Surrogate-model predictions for real and hypothetical materials (not simulated directly)

We ran ML-DFT (r2SCAN) on a (201)-oriented surface of intermetallic Hf3Al2 (#136) and found that its vacuum work function is 4.0 eV.

We ran ML-DFT (r2SCAN) on a (113)-oriented surface of intermetallic NbIr7 (#123) and found that its vacuum work function is 5.2 eV.

We ran ML-r²SCAN+rVV10 on a (100)-oriented surface of tin phosphide SnP3 (#11) and found that its vacuum work function is 4.7 eV.

When a (11-1)-oriented surface of intermetallic La4Pt10In21 (#12) is calculated with ML-DFT (r2SCAN), the vacuum work function is 3.9 eV.